Machine-learning estimates, not calculations

With ML-predicted HSE06, we obtain for substitutional B on the Si site immediately neighbouring an extra Cl atom between lattice sites in 4H-SiC a complex binding energy, B_Si(0) + Cl_i(+1) → B_Si–Cl_i(+1) of 1.59 eV.
With ML-HSE06, we obtain for the V_Hf-V_Hf pair in polar orthorhombic HfO2 a binding energy associated with v_Hf(-4) + v_Hf(-4) → v_Hf–v_Hf(-8) of -1.44 eV.
Calculations on the nearest-neighbour pair of Zn occupying one Ga site and interstitial Cr in wurtzite GaN with ML-estimated HSE06 yield a fixed-charge binding energy (q = 0) of 0.98 eV.
With ML-estimated HSE06, we obtain for an O atom at an interstitial site beside Ta replacing a Si atom in diamond cubic Si (Fd-3m) a binding energy, neutral complex from neutral partners of 0.31 eV.
Calculations on Ge on Zr's site next to W on Zr's site in monoclinic ZrO2 with ML-predicted HSE06 yield a binding energy at E_F = the conduction band's bottom of -0.25 eV.
With estimated HSE06, we obtain for a nearest-neighbor pair of an O atom at an interstitial site and Cd replacing an In atom in bixbyite In2O3 an association energy for Cd_In(0) + O_i(+2) → Cd_In–O_i(+2) of 0.79 eV.
With ML-predicted HSE06, we obtain for the Sc_Si-V_Si pair in α-quartz SiO2 a charge-conserving binding energy for Sc_Si(-1) + v_Si(-1) → Sc_Si–v_Si(-2) of 2.11 eV.
With ML-HSE06, we obtain for Ga on the N sublattice next to substitutional C on the N site in wurtzite AlN a defect-pair binding energy for C_N(0) + Ga_N(+3) → C_N–Ga_N(+3) of 2.65 eV.